{"compound": "triclinic GaAs3O6", "space_group": "P-1", "method": "ML-HSEsol", "predicted least direct gap [eV]": 4.76}
{"compound": "monoclinic AuCuSiSe3", "space_group": "Cm", "method": "ML-r²SCAN+rVV10", "predicted least direct gap [eV]": 0.84}
{"compound": "monoclinic NaK2BP2", "space_group": "C2/m", "method": "ML-r²SCAN+rVV10", "predicted least direct gap [eV]": 2.26}
{"compound": "monoclinic SnGe4O9", "space_group": "C2", "method": "ML-HSE06", "predicted least direct gap [eV]": 4.75}